# Approximate values from a learned model for known or invented materials

ML-r²SCAN with hybrid band edges gives a-Nd0.6Y0.4O1.09N0.27 in contact with GaN (remark: a learned potential made the glass; this method failed a lab check; 4f levels left out) a conduction band offset (Nd0.6Y0.4O1.09N0.27 relative to GaN) of 0.89 eV.
ML-r²SCAN predicts that rhombohedral As3 Ca1 Ge1 O12 Ta1 (space group R3c, #161) has a shear modulus μ of 42.1 GPa.
ML-r²SCAN gives tetragonal Ni2 Ru1 Te1 (space group I4/mmm, #139) a bulk modulus of 57 GPa.
ML-r²SCAN+rVV10 gives the Ti (0001)/1L-MoTe2 contact an unrelaxed work of separation W_sep of 1.61 J/m².
ML-r²SCAN+rVV10 with HSE06 band edges predicts that an Ag (001)/LiCl (110) (rock salt type) stack has an n-type Schottky barrier height of 3.73 eV.
ML-r²SCAN predicts that crystalline Nb3TiC4 deposited on a-Al2O3, with 7 interfacial O atoms per nm² (remark: a learned potential made the glass; this method failed a lab check) has an effective work function of the metal on the dielectric of 4.58 eV.
ML-r²SCAN+rVV10 with HSE06 band edges gives a film of NaCl (100) on Ba5Nb4O15 (0001) a valence band step from Ba5Nb4O15 to NaCl of -0.45 eV.
ML-r²SCAN gives a Ru2Si/InAlP2 (001) stack an interface energy E_int of 0.73 J/m².
ML-r²SCAN+rVV10 predicts that melt-quenched amorphous Ti0.68Si0.2La0.12O1.94 (remark: a learned potential made the glass) has a dens. of 3.95 g cm⁻³.
ML-r²SCAN gives Cu2Nb2O7 (space group C2/m) a shear modulus μ of 31.1 GPa.
ML-HSE06 + SOC predicts that a ZnMgTe (Zn content 37.5%)/CdMgTe (Cd content 68.75%) heterostructure on a (001) CdTe substrate (remark: this method failed a lab check) has a conduction band step from Zn0.375Mg0.625Te to Cd0.6875Mg0.3125Te of -0.45 eV.
an ML model of a learned potential gives melt-quenched amorphous Ga0.68S0.32 a dens. of 4.15 g cm⁻³.
ML-r²SCAN with hybrid band edges predicts that a-Sm0.9Al0.1O1.5 in contact with GaN (remark: a learned potential made the glass; this method failed a lab check; 4f levels left out) has a conduction band offset (Sm0.9Al0.1O1.5 relative to GaN) of 1.38 eV.
ML-r²SCAN+U gives BaIn3Nb4O12 (space group R-3m) (remark: without LO-TO splitting) a maximum zone-center phonon frequency (no LO-TO splitting) of 761 cm-1.
ML-GW (G₀W₀@r²SCAN) gives monoclinic As1 Fe2 Ni2 O14 P3 (space group C2, #5) a predicted Eg of 2.72 eV.
ML-r²SCAN predicts that Ba3Zr deposited on a-Al2O3 (remark: a learned potential made the glass) has an unrelaxed work of separation of 2.54 J/m².